crystal	space group	system	method	remark	result
amorphous W₅₂Ni₄₁B₇ alloy (at.%)	-	-	ML-r2SCAN	a learned potential made the glass; the modulus is about 15% above a fully relaxed glass's	Young's modulus of elasticity 199 GPa
MnPt3Ge2	Pnma	(111) surface	ML-RPBE	-	H adsorption energy (RPBE) -0.3 eV
Ca₃Si₂O₇	P2₁/c, No. 14	Zn-for-Ca substitution (ZnCa)	an ML model of the study of a defect (r2SCAN, against HSE06's band edges)	further charges may be stable	defect formation energy (DFE) with EF at the center of the band gap, under defect-favoring growth conditions 0.7 eV
junction between SrZrO₃ and PbTiO₃ (substrate: La₀.₅Y₀.₅Ga₀.₂₅Sc₀.₇₅O₃(001))	-	-	an ML model of a dielectric-dependent hybrid + SOC	this method failed a lab check	conduction band step from the first layer to the second layer -1.9 eV
Cd₂ScTaO₆	R3, No. 146	-	ML-r2SCAN	-	Tr(κL)/3 of the isotopically pure material at 300 K (BTE, r2SCAN functional) 4 W m⁻¹ K⁻¹
NH₄PbCl₃	R3, No. 146	-	ML-r2SCAN	-	ε_elec from r2SCAN 3.6
KCu4Ge2	R-3m	(10-11) surface	ML-r2SCAN	-	electron work function 3.5 eV
TeSe₅	C2, No. 5	N-for-Se substitution (NSe)	ML-r2SCAN+rVV10 with HSE06 band edges	further charges may be stable	trap level Et − Ev (+1/0) 0.1 eV
junction between Bi₀.₅La₀.₅ScO₃ and BaGe₀.₅Sn₀.₅O₃ (substrate: SrZr₀.₇₅Sn₀.₂₅O₃(001))	-	-	an ML model of a dielectric-dependent hybrid + SOC	this method failed a lab check	conduction band step from the first layer to the second layer -2.8 eV
EuAl₁₂O₁₉	Pmn2₁, No. 31	-	ML-r2SCAN	-	mh 48 m₀
BaMg(CO3)2	R-3c	Co on Mg's site	ML-HSE06	further charges may be stable	trap level Et − Ev (0/-1) 4.9 eV
Re on Si(001), with segregated Ba	-	-	ML-r2SCAN	-	interfacial energy per unit area (γ_int) 1.0 J/m2
KBaBiWO6	F-43m	-	ML-r2SCAN+rVV10	without LO-TO splitting	highest-frequency Γ mode without LO–TO splitting 827 cm-1
(120)-oriented Co₄POF₆ surface	Amm2, No. 38	-	ML-r2SCAN+U	-	IP 5.7 eV
Ge(111) with a Sc₅Pb₃ overlayer	-	-	ML-r2SCAN	-	interfacial energy per unit area (γ_int) -0.6 J/m2
K₇In₉Si₇SnS₃₃	P2₁/m, No. 11	-	ML-r2SCAN and r2SCAN+rVV10	-	optical permittivity ε_opt 4.7
BeTe(001) with a Ca₅Si₃ overlayer	-	-	ML-r2SCAN	-	interfacial energy per unit area (γ_int) -1.0 J/m2
(211̄)-oriented Zn₃Al₂S₆ surface	C2, No. 5	-	ML-r2SCAN	-	surface formation energy 0.6 J/m2
Mg4Zr3ScIr3	I4/mmm	-	ML-r2SCAN	-	Drude plasma frequency 3.1 eV
NbFeSb(110) on a NdSb(100) substrate	-	-	ML-r2SCAN+rVV10	this method failed a lab check	work of separation 1.9 J/m2
CaZn₂Sb₂	P3̄m1, No. 164	Li-for-Ca substitution (LiCa)	ML-DD-RSH-CAM	further charges may be stable	trap level Et − Ev (0/-1) 0.0 eV
Ca₃SbP	Pm3̄m, No. 221	-	ML-r2SCAN+rVV10	-	mh 0.31 m₀
CuTaO₃	P1̄, No. 2	-	ML-HSE06	-	optical permittivity ε_opt 4.6
a-(TiO₂)₀.₄₇(HfO₂)₀.₃₁(BaO)₀.₂₂	-	-	ML-r2SCAN with HSE06's shift	a learned potential made the glass; this method failed a lab check	predicted Tauc band gap 4.4 eV